Estimated by a model fitted to DFT

When HoRh(110) on top of MoP2(111) is calculated with estimated r²SCAN+rVV10, the work of separation is 3.06 J m-2.

When C2/c Pd5B2(100) on R-3c RhF3(01-12) is calculated with estimated r²SCAN+rVV10 (remark: this method failed a lab check: work of separation), the work of separation is 1.9 J m-2.